Values estimated by a neural network for known or invented materials:

According to ML-r²SCAN, the (11-1) surface of MgAs2O6 (space group C2/c) (from the bulk band edges) has an IP of 8.90 eV. According to ML-HSE, a (1 0 3) slab of Gd$_2$MoO$_6$ (space group No. 121) (from the bulk band edges) has an IP of 7.78 eV. According to ML-r²SCAN, amorphous Si$_{20.5}$Ti$_{5.6}$Bi$_{5.9}$B$_{2.8}$O$_{65.2}$ (remark: a learned potential made the glass) has a static relative permittivity of 7.45. According to ML-r2SCAN+rVV10, a La₄LuOS₄(101) slab (space group C2/m) has an E$_{vac}$ − E$_F$ of 2.23 eV. At the ML-r2SCAN with HSE06 band edges level, a calcium-site vacancy in Ba$_6$Sr$_4$Ca$_5$Po$_6$S$_9$ (space group No. 164) (under the most favorable growth conditions for the defect) (remark: further charges may be stable) shows a defect formation energy E^f for a mid-gap Fermi level of 0.90 eV. At the ML-r2SCAN+rVV10 level, Te2PdBr2Cl5 (space group P4332) shows a hole mass of 5.1 mₑ. According to ML-r2SCAN+rVV10 with HSE06 band edges, Ni(111)/TeO$_2$(100) has a Φ$_{Bn}$ of 1.95 eV. According to ML-r²SCAN, a neutral oxygen-site vacancy in Mg$_2$Al$_9$ZnIr$_3$O$_{18}$ (space group No. 15) (O-rich regime) has an E$_{form}$ of 5.52 eV. According to ML-r2SCAN+rVV10, amorphous Ge$_{22.9}$Ba$_{7.4}$Bi$_{6.6}$O$_{63.1}$ (remark: a learned potential made the glass) has a density (d) of 5.28 g/cm3. At the ML-r²SCAN level, a (0001) slab of Ca$_2$CN$_2$F (space group No. 166) shows an IP of 4.62 eV. According to ML-r²SCAN, InHf$_2$S$_4$ (space group No. 11) has an enthalpy of formation of -1.51 eV/atom. According to ML-r2SCAN+rVV10, amorphous Si$_{36.7}$Ta$_{3.2}$O$_{17.4}$N$_{42.7}$ (remark: a learned potential made the glass) has an energy of formation of -1.55 eV/atom. According to ML-HSE06 on a learned potential's paths, V$_{Cu}$ migration in Cu$_2$MgAlS$_4$ (space group No. 31) (ion charge: 1, path: the easiest) has a migration barrier of 0.81 eV. At the ML-r2SCAN with hybrid band edges level, a film of a-Sm$_{0.7}$Zn$_{0.3}$O$_{1.35}$ on 1L-WSe$_2$ (remark: a learned potential made the glass; this method failed a lab check; 4f levels left out) shows a CBO (Sm$_{0.7}$Zn$_{0.3}$O$_{1.35}$ relative to WSe$_2$) of 2.04 eV. At the ML-r²SCAN level, the (001) surface of NaSrBO3 (space group P-1) shows a surface energy γ of 0.64 J/m². According to ML-r2SCAN, quasi-harmonic to first order, BaSr$_3$Mg$_4$Si$_4$ (space group No. 156) has a direction-averaged linear expansion coefficient α$_L$(300 K) computed with the r2SCAN functional of 14.2 ×10⁻⁶ K⁻¹.